formula & symmetry & case & functional & remark & (0/1-) charge transition level above the VBM [eV] \\
\hline
orthorhombic ordered Sc$_{0.25}$Al$_{0.75}$N & Pmn2$_{1}$, orthorhombic & N-on-Sc antisite defect & ML-DD-RSH-CAM & further charges may be stable & 3.15 \\